## Tl5AsTe (space group P21/m)
ML-r²SCAN+rVV10 results
density of states at the Fermi energy: 0.197 per eV per atom